Estimated by a model fitted to DFT

* cubic ZrMo2(110)/tetragonal TiAl(110): surrogate r2SCAN+rVV10 ideal work of separation (W_sep) 3.65 J m⁻²
* R-3m Ti8C5(01-12) on Fm-3m SrS(100): surrogate r2SCAN+rVV10 (remark: this method failed a lab check: work of separation) ideal work of separation (W_sep) 0.94 J m⁻²
* tetragonal ZrAl3(001)/L12 TmIn3(100): surrogate r2SCAN+rVV10 ideal work of separation (W_sep) 2.17 J m⁻²
* orthorhombic ZrPtGe(100)/chalcopyrite MgGeP2(110): surrogate r2SCAN+rVV10 (remark: this method failed a lab check: work of separation) ideal work of separation (W_sep) 2.61 J m⁻²